crystal	symmetry	theory	result
AgN₂Sc₂Ti₃Zr	Imm2	ML-r2SCAN	free-carrier plasma frequency 2.4 eV
Ag₄Bi₂Sr	R-3m	ML-r²SCAN+rVV10	free-carrier plasma frequency 2.7 eV
FeZnRuCu	P-62m	ML-r2SCAN	free-carrier plasma frequency 4.3 eV
Al₈AsIn₂	P4/mmm	ML-r2SCAN	free-carrier plasma frequency 8.2 eV
Al₄Ni₉Ta₃	Immm	ML-r2SCAN	free-carrier plasma frequency 2.7 eV
MoPd₂Rh	R3m	ML-r2SCAN	free-carrier plasma frequency 6.3 eV
BiSn₅Zn₆	Cmmm	ML-r2SCAN	free-carrier plasma frequency 8.5 eV
Ir₂₈Nb₂₁Ni₃Rh₄V₈	P3m1	ML-r2SCAN	free-carrier plasma frequency 2.5 eV
MnRuTa₆	I4/mmm	ML-r2SCAN	free-carrier plasma frequency 5.0 eV
S₁₀SiSr₆TeY₆	Pmmm	ML-r²SCAN+rVV10	free-carrier plasma frequency 3.6 eV
CaGa₁₂SbSc₁₀	I-4m2	ML-r2SCAN	free-carrier plasma frequency 2.4 eV
Au₂Lu₃Ti₄	P-1	ML-r2SCAN	free-carrier plasma frequency 1.7 eV
Mg₃Sc₂Y₃	Immm	ML-r2SCAN	free-carrier plasma frequency 2.4 eV
PtSc₆Zn₃	P2₁/m	ML-r2SCAN	free-carrier plasma frequency 1.5 eV
Al₂Ca₃Pd₇	R-3m	ML-r2SCAN	free-carrier plasma frequency 3.7 eV
Ba₇Ca₂₁Co₂Fe₅Pd₇	Cm	ML-r²SCAN, from the Fermi surface	mean plasma frequency 1.3 eV
Ag₂₈CoLa₃₅Pt₉Sc₃	P4/mmm	ML-r2SCAN	free-carrier plasma frequency 3.0 eV
Zr2FePd3Si4	P-4m2	ML-r2SCAN	free-carrier plasma frequency 2.4 eV
Ta2Os	I4/mmm	ML-r²SCAN, from the Fermi surface	mean plasma frequency 5.4 eV
Ba8Rh3F	R-3m	ML-r²SCAN+rVV10	free-carrier plasma frequency 2.1 eV
BiEuGdTe₃	P2₁/m	ML-r²SCAN+rVV10	free-carrier plasma frequency 0.6 eV
Ce₄MgSc₃Te₈	R-3m	ML-r²SCAN+rVV10	free-carrier plasma frequency 2.7 eV
NbO₃Sc₉Ta₂	P2/m	ML-r2SCAN	free-carrier plasma frequency 1.8 eV
La3Co2Cu2Ge4	Cm	ML-r2SCAN	free-carrier plasma frequency 2.0 eV
Ba₄GeP	P4/mmm	ML-r2SCAN	free-carrier plasma frequency 2.1 eV
In₂SnZn₂	P4/mbm	ML-r2SCAN	free-carrier plasma frequency 8.2 eV
La11As4Ir3Rh	Pmma	ML-r²SCAN+rVV10	free-carrier plasma frequency 1.8 eV
AsSr	Cmcm	ML-r2SCAN	free-carrier plasma frequency 1.6 eV
MnPd₁₂Sr₃	P4/mmm	ML-r2SCAN	free-carrier plasma frequency 3.5 eV
AuBa₂Pd	P2₁/m	ML-r2SCAN	free-carrier plasma frequency 3.6 eV
Cu₂InLi	P6₃/mmc	ML-r2SCAN	free-carrier plasma frequency 7.5 eV
Ca6Cu5Sn	Immm	ML-r2SCAN	free-carrier plasma frequency 4.0 eV